Machine-learning estimates, not calculations

ZrO2 in P42/nmc, tetragonal, Ar_i diffusion, tetragonal, neutral charge state; ML-r2SCAN; migration barrier: 1.29 eV